Estimated by a model fitted to DFT

Q: What does ML-DFT-HSE06 give for Li on Zn's site next to Ta on In's site in InGaZnO4 in P2/m (an ordered alloy)?
A: The binding energy (positive if they attract) (Li_Zn(-1) + Ta_In(+2) → Li_Zn–Ta_In(+1)) is 0.74 eV.

Task: estimate the estimated DFT-HSE06 result for Al replacing Ge neighboring Br replacing O in α-quartz GeO2.
Answer: binding energy (positive if they attract) (Al_Ge(0) + Br_O(+1) → Al_Ge–Br_O(+1)) 0.62 eV

Q: What does ML-estimated DFT-HSE06 give for B on Ga's site next to interstitial Cu in wurtzite GaN in P63mc?
A: The binding energy (positive if they attract) (between neutral defects) is 0.83 eV.

Q: What does ML-DFT-HSE06 give for Ga replacing Mo neighboring Ga replacing Mo in 2H-MoS2?
A: The binding energy (positive if they attract) (Fermi level at mid-gap) is -0.18 eV.